Surrogate-model predictions

1. SiC, Ba(C) diffusing via V(C) in charge state -4, 4H: ML-estimated HSE06 migration enthalpy 4.55 eV